Predictions of a model fitted to DFT for materials that may not exist (not first-principles results):

We ran ML-r2SCAN with hybrid band edges on amorphous B0.9Y0.1O1.5/GaN (remark: a learned potential made the glass; this method failed a lab check) and found that its conduction band offset (barrier for electrons) is 4.28 eV.

We ran ML-r2SCAN with hybrid band edges on amorphous Zr0.7Ta0.3O2.15 on monolayer MoS2 (remark: a learned potential made the glass; this method failed a lab check) and found that its conduction band offset (barrier for electrons) is 1.56 eV.

When amorphous Er0.7Al0.3O0.91N0.39/Si is calculated with ML-r2SCAN with hybrid band edges (remark: a learned potential made the glass; this method failed a lab check; 4f levels left out), the conduction band offset (barrier for electrons) is 1.33 eV.

When amorphous Ta0.8Mg0.2O2.2/Ge is calculated with ML-r2SCAN with hybrid band edges (remark: a learned potential made the glass; this method failed a lab check), the conduction band offset (barrier for electrons) is 1.88 eV.